{"formula": "Ag", "sg": "Fm-3m", "case": "dilute P solute", "xc": "ML-r²SCAN", "heat of solution from its element [eV]": 0.8}